Rough figures, taken from calculations and perturbed at random.

Note that the approximate DFT-r2SCAN (0/2−) transition level above the valence band for F at the O position paired with La at the Hf position in monoclinic HfO2 is about 4.7 eV.
Next is a vacant As site paired with a vacant Ga site in ZB GaAs (remark: v_As can rearrange into a lower defect; v_Ga can rearrange into a lower defect), where approximate DFT-HSE06 puts the binding energy for Fermi level at the conduction band minimum (> 0 is attractive) at 0.93 eV.
Question: For Nb(110) on LaOCl(001) (matlockite structure) (remark: this method failed a lab check: a work of adhesion's change between two substrates), what is the interface separation energy in approximate r2SCAN+rVV10? Answer: about 0.78 J/m2.
System: Ti at the Hf position in hafnon (HfSiO4); functional: approximate DFT-HSE06; (−/2−) double acceptor level above the valence band: 6.1 eV.
In the case of C on Si's site next to Ti on Si's site in 4H-SiC (P63mc), the binding energy for Fermi level in the middle of the gap (> 0 is attractive) from approximate DFT-HSE06 is 0.0 eV.
Estimated conduction band offset (Si3Ge relative to FeSe2) for tetragonal Si3Ge(210) [diamond structure (310)]/orthorhombic FeSe2(101) (approximate r2SCAN+rVV10 with HSE06 band edges): -0.37 eV.
